Estimates, from a fitted model

Columns: ML-estimated modulus of rigidity [GPa]; ML-estimated linear thermal expansion coefficient [ppm/K]
In2NiO4 | 60, 9.0
ZrFeW | 70, 7.5
Cd$_{0.98}$Au$_{1.02}$ | 22.5, 24.0
Tl$_{3}$FePd$_{2}$Cl$_{13}$ | 7.4, 24.6
TaSi | 113, 8.6
Nb$_{0.9}$Ta$_{0.1}$ | 38.7, 7.5
Ca2Eu2O5 | 58, 10.3
SrNiAs$_{2}$O$_{7}$ | 38.5, 11.4
Ce$_{7}$Ni$_{2}$Rh$_{3}$ | 16.1, 13.1
PVFe2O8 | 48.2, 6.9
ZrAl3Co6Ge6B9 | 107, 9.6
Nd$_{2}$ZrGa$_{6}$ | 54, 14.1
Sr2YCu3O7 | 67, 14.3
TeHf$_{2}$ | 44.5, 10.4
Nb$_{0.9}$V$_{0.1}$C$_{0.964}$ | 204, 7.7
TiGeSb$_{4}$ | 42.9, 13.8
Sn0.3Ge0.7Te4Bi2 | 19.1, 18.6
PrSb5IrO16 | 66, 6.8
SnLiF3 | 15.5, 28.1
orthorhombic Si$_{2}$N$_{1.7}$Cl$_{0.3}$O (#36) | 71, 4.0
Al$_{2}$Mg$_{3}$Ge$_{3}$S$_{12}$ | 27.9, 10.1
AgVCl$_{6}$ | 8.1, 28.3
DyH$_{3}$ | 55, 13.1
TeAg$_{2}$O$_{4}$ | 17.0, 12.3
Zr3GeSi2 | 92, 9.2
BaCuCl$_{4}$ | 10.3, 20.5
Cr0.1As1.9O3 | 16.5, 23.4
Ti$_{3}$Si$_{0.7}$Ge$_{0.3}$C$_{2}$ | 137, 9.2
Co4As | 56, 13.0
Sm2BaAl2O7 | 99, 9.4
LaHS2O8 | 25.5, 13.9
hexagonal Ti$_{3}$Si$_{0.6}$Ge$_{0.4}$C$_{2}$ (#194) | 135, 9.3